Estimates, from a fitted model

For each compound: ML-estimated bandgap [eV]; ML-estimated rigidity [GPa]
Sr0.98Ge0.02Se: 3.8 29.2
BeH11Sc3: 2.5 49.5
Ge0.75Si0.25As: 1.0 26.4
YVSe1.8S0.2O8: 2.7 40.4
AgBa4GaSe6: 2.3 21.5
F2O11P8: 5.8 9.5
Cu1.8Ni0.2O [Pn-3m]: 2.4 12.2
TeS2 (tellurium disulfide): 1.8 11.8
Hg0.94Sr1.84Ca0.16CuO4.08: 1.6 37.6
CoGe4H16IN6O8: 3.5 14.6
Ce3CuS7Sn: 2.0 29.3
KO12Ru3Sb4: 0.9 35.4
Ge0.05Pb0.9Se0.95S0.1: 0.32 24.1
HoH1.43O0.57: 1.8 67
RbNd2Cu0.99Tl0.01S4: 1.9 27.5
Tb(DyS2)3: 2.2 37.7
Hg0.9Mg0.1Se [F-43m]: 0.55 14.4
CuHg2O8V2: 2.2 29.3
Ti0.93V0.07O2: 3.0 88
BaNaB5S9: 3.0 13.0
CdSe0.56S0.44: 1.9 17.0
Al0.89Ga0.11As: 2.2 42.6
KSe11Y7: 2.0 23.4
O6PVZn2: 2.8 45.9